Estimates, from a fitted model

For each compound: ML-estimated compression modulus [gigapascals]; ML-estimated formation enthalpy [eV/atom]; ML-estimated Debye temperature [K]
intermetallic HoPtIn5 is 78 -0.53 218
RbN (rubidium nitride) is 16.7 -0.13 168
HoO4Fe3 is 131 -2.12 399
Zr3P4 (zirconium phosphide) is 128 -1.33 422
P2Te is 27.2 -0.05 237
ZrCoAs (zirconium cobalt arsenide) is 166 -0.93 440
GaFe0.9Co0.1 is 149 -0.22 378
C6F4INO2 is 9.4 -0.68 183
Cu2F2O is 83 -1.44 362
Zn0.31Hg0.69Se (zinc mercury selenide) is 55 -0.40 171
lithium tetraselenophosphate is 27.4 -0.89 209
V3FeO9 (vanadium iron oxide) is 65 -2.20 411
ScP7Pd3 (R-3c) is 129 -0.58 392
RbYSe2 is 39.3 -2.00 236
As2O8Sr3 is 82 -2.62 388
Y2PtS5 (yttrium platinum sulfide) is 81 -1.63 289
H2Hg is 14.6 0.26 134
CaO5SiZr is 118 -3.53 565
WHfO4 (tungsten hafnium oxide) is 226 -2.87 442
K3CrO4F (P4/nmm) is 28.5 -2.21 283
PrMnAs (praseodymium manganese arsenide) is 71 -1.04 275
ZrScNbCr is 100 -0.02 254
CsC0.8Ge0.2SN is 14.1 -0.56 139
Ni15Ge4 is 191 -0.25 397
Sc0.2Hf0.5F3.8 (scandium hafnium fluoride) is 24.2 -3.24 266
Ti0.9C0.1O2 is 168 -3.10 591
Ti5Ni0.54Sb2.46 (titanium nickel antimonide) is 115 -0.60 336
Fe0.2Sb1.8O4 is 99 -1.54 406
intermetallic Au3.49Pb0.51 is 128 -0.01 136
OP is 12.5 -1.60 298
cubic AsRu2 (Fd-3m, cubic) is 222 -0.16 329
SrZnSi2O6 is 99 -3.02 512